These calculated values have been blurred a little, so none is exact

Within approximate HSE06, the V_As-In_Ga associate in GaAs (gallium arsenide) is found to have a (+/-) defect level below the bottom of the conduction band of 0.81 eV.
Within approximate HSE06, the Be_Al defect in α-alumina [R-3c] is found to have a (2+/+) defect level below the bottom of the conduction band of 7.88 eV.
Within approximate HSE06, the Hᵢ-Al_Si associate in zircon (ZrSiO₄) is found to have a (0/2-) defect level below the bottom of the conduction band of 1.02 eV.
Within approximate HSE06, the V_O-Sc_Hf associate in baddeleyite-type hafnium oxide is found to have a (-/2-) defect level below the bottom of the conduction band of 0.16 eV.
Within approximate HSE06, the V_Ga-B_Ga associate in GaN (gallium nitride) (remark: B_Ga–v_Ga can rearrange into a lower defect) is found to have a (2-/3-) defect level below the bottom of the conduction band of 1.08 eV.
The V_Se-V_Se associate in ZnSe (zinc selenide) was studied in approximate HSE06, where its (2+/0) defect level below the bottom of the conduction band equals 0.8 eV.
The Y_Al-Sc_Al associate in AlN (aluminum nitride) was studied in approximate HSE06, where its (0/-) defect level below the bottom of the conduction band equals 0.44 eV.
The Al_Sc-Al_Sc associate in cubic scandium oxide [Ia-3] was studied in approximate HSE06, where its (+/0) defect level below the bottom of the conduction band equals 4.65 eV.